{"compound": "monoclinic Li₂Cr₂O₇", "space_group": "#14", "system": "(010) surface", "method": "an ML model of the study of adsorption in HSE06 (starting from r²SCAN's structures)", "adsorption energy of H by HSE06 [eV]": -0.86}
{"compound": "hexagonal In₅Ag", "space_group": "#187", "system": "(112̄0) surface", "method": "ML-RPBE", "adsorption energy of OH by RPBE [eV]": 0.18}
{"compound": "triclinic H₇N₈", "space_group": "#2", "system": "(212) surface", "method": "ML-r2SCAN", "adsorption energy of O by r2SCAN [eV]": 2.17}
{"compound": "As3Te2", "space_group": "R-3m", "system": "(0001) surface", "method": "an ML model of the study of adsorption in HSE06 (starting from r²SCAN's structures)", "adsorption energy of CO by HSE06 [eV]": 0.03}
{"compound": "GdPu2SiHg5Ir2", "space_group": "P4mm", "system": "(001) surface", "method": "ML-r2SCAN", "adsorption energy of C by r2SCAN [eV]": 3.57}
{"compound": "orthorhombic Ti₃SiTc₃N", "space_group": "#63", "system": "(010) surface", "method": "ML-RPBE", "adsorption energy of C by RPBE [eV]": 1.71}
{"compound": "cubic Cu₃Fe", "space_group": "#221", "system": "(111) surface", "method": "ML-RPBE", "adsorption energy of N by RPBE [eV]": 0.45}
{"compound": "orthorhombic Sr₄GaAs₃Se", "space_group": "#65", "system": "(110) surface", "method": "an ML model of the study of adsorption in HSE06 (starting from r²SCAN+rVV10's structures)", "adsorption energy of S by HSE06 [eV]": -1.10}
{"compound": "cubic Co₂AuAl", "space_group": "#225", "system": "(111) surface", "method": "ML-RPBE", "adsorption energy of H by RPBE [eV]": -0.28}
{"compound": "Th4Pd15Zn", "space_group": "P4/mmm", "system": "(112) surface", "method": "an ML model of the study of adsorption in HSE06+D4 (starting from r²SCAN's structures)", "adsorption energy of O by HSE06+D4 [eV]": -0.43}
{"compound": "trigonal Zr₃Mn₄Ga₂", "space_group": "#164", "system": "(112̄0) surface", "method": "an ML model of the study of adsorption in HSE06 (starting from r²SCAN's structures)", "adsorption energy of O by HSE06 [eV]": -2.79}
{"compound": "tetragonal Ag₅AlP", "space_group": "#123", "system": "(001) surface", "method": "ML-r2SCAN", "adsorption energy of O by r2SCAN [eV]": 0.28}
{"compound": "LiHg2InTe4", "space_group": "I-4", "system": "(100) surface", "method": "an ML model of the study of adsorption in HSE06 (starting from r²SCAN's structures)", "adsorption energy of H by HSE06 [eV]": 0.82}
{"compound": "orthorhombic K₈Sr₇Ta₁₆CdO₄₈", "space_group": "#57", "system": "(110) surface", "method": "ML-RPBE", "adsorption energy of OH by RPBE [eV]": -1.92}
{"compound": "monoclinic TiCr₅C₄", "space_group": "#12", "system": "(100) surface", "method": "an ML model of the study of adsorption in HSE06+D4 (starting from r²SCAN's structures)", "adsorption energy of H by HSE06+D4 [eV]": -1.04}
{"compound": "orthorhombic Ca₂ScS₄", "space_group": "#65", "system": "(041) surface", "method": "ML-RPBE", "adsorption energy of H by RPBE [eV]": -0.56}
{"compound": "orthorhombic Cs₂MnAs₂", "space_group": "#72", "system": "(031) surface", "method": "ML-RPBE", "adsorption energy of OH by RPBE [eV]": -0.56}
{"compound": "FePb2Sb", "space_group": "P2/c", "system": "(011) surface", "method": "ML-r2SCAN", "adsorption energy of NH3 by r2SCAN [eV]": -0.48}
{"compound": "YAl4Zn", "space_group": "Cmmm", "system": "(010) surface", "method": "ML-r2SCAN", "adsorption energy of H by r2SCAN [eV]": -0.18}
{"compound": "rhombohedral Ca₃NbPt₈", "space_group": "#160", "system": "(0001) surface", "method": "ML-r2SCAN", "adsorption energy of OH by r2SCAN [eV]": -1.34}
{"compound": "triclinic Cd₂Ag₃Bi₃S₄O₆", "space_group": "#2", "system": "(21̄3) surface", "method": "ML-RPBE", "adsorption energy of H by RPBE [eV]": -0.27}
{"compound": "Y2MgZn16", "space_group": "R3m", "system": "(02-21) surface", "method": "an ML model of the study of adsorption in HSE06 (starting from r²SCAN's structures)", "adsorption energy of NH3 by HSE06 [eV]": -0.96}
{"compound": "BaVMo2O8", "space_group": "P-3m1", "system": "(0001) surface", "method": "an ML model of the study of adsorption in HSE06 (starting from r²SCAN's structures)", "adsorption energy of OH by HSE06 [eV]": 0.40}
{"compound": "tetragonal Sr₃Nb₂As₄", "space_group": "#115", "system": "(100) surface", "method": "ML-RPBE", "adsorption energy of OOH by RPBE [eV]": 1.69}